Pm-3m ScPt(110) on I4/mmm Rb2CaH4(001)
functional: ML-r²SCAN+rVV10 with HSE06 band edges
remark: this method failed a lab check
Schottky barrier to the conduction band: 0.8 eV

Ag₂F(101̄0) [P3̄m1] deposited on InGaSb₂(112) [P4̄m2] [zincblende (110)]
functional: ML-r²SCAN+rVV10 with HSE06 band edges
remark: this method failed a lab check
Schottky barrier to the conduction band: 0.2 eV

Ta(100) [Im3̄m] deposited on AlGa₃N₄(010) [Cm] [wurtzite (11-20)]
functional: ML-r²SCAN+rVV10 with HSE06 band edges
remark: this method failed a lab check
Schottky barrier to the conduction band: 1.2 eV

Ti₃AlC(100) [Pm3̄m] deposited on AlN(101̄0) [P6₃mc]
functional: ML-r²SCAN+rVV10 with HSE06 band edges
remark: this method failed a lab check
Schottky barrier to the conduction band: 2.4 eV